Estimates, from a fitted model

Columns: ML-estimated highest Γ-point phonon frequency [wavenumbers]; ML-estimated melting point [kelvins]; ML-estimated average volume per atom [Å³/atom]
F$_{2}$ = 1108, 78, 15.2